compound & space group & case & functional & ionization potential (IP) [eV] \\
\hline
(011̄1)-oriented RaMg₂Sb₂ surface & P3̄m1, trigonal & - & ML-DFT (r2SCAN) & 3.84 \\
Lu2VO2Se2 & R-3m & (10-14) surface & ML-DFT (r2SCAN) & 3.67 \\
(11̄1)-oriented Zr₃Te₈O₂₂ surface & P1̄, triclinic & - & ML-DFT (r2SCAN) & 6.26 \\
BaRaBiSbO5 & P21/c & (001) surface & ML-DFT (r2SCAN) & 3.94 \\
(110)-oriented Cs₂Tl₉Pb₆Br₈Cl₁₅ surface & P1, triclinic & - & ML-r2SCAN+rVV10 & 6.12 \\
(011)-oriented CsSn surface & P2₁2₁2₁, orthorhombic & - & ML-r2SCAN+rVV10 & 2.21 \\
(121)-oriented PdCdS₂ surface & P4₂/m, tetragonal & - & ML-DFT (r2SCAN) & 5.69 \\
(111̄)-oriented Rb₂KSbBr₆ surface & Cc, monoclinic & - & ML-r2SCAN+rVV10 & 5.90 \\
TeOF2 & Pca21 & (111) surface & ML-r2SCAN+rVV10 & 7.71 \\
(301)-oriented Ba₃AgTeS₆F surface & P2₁/m, monoclinic & - & ML-DFT (r2SCAN) & 4.52 \\
(011̄2)-oriented ZnPtF₆ surface & R3̄, rhombohedral & - & ML-r2SCAN+rVV10 & 8.90 \\
RbK(OH)2 & I4/m & (110) surface & ML-DFT (r2SCAN) & 4.17 \\
(010)-oriented TiPbO₄ surface & Pmn2₁, orthorhombic & - & ML-DFT (r2SCAN) & 7.66 \\
K2CuP4O12 & P21/c & (100) surface & ML-r2SCAN+rVV10 & 6.35 \\
(011)-oriented C₁₂H₁₇NOZn surface & P1̄, triclinic & - & ML-r2SCAN+rVV10 & 5.00 \\
SrZr4N6 & R3m & (11-23) surface & ML-DFT (r2SCAN) & 3.72 \\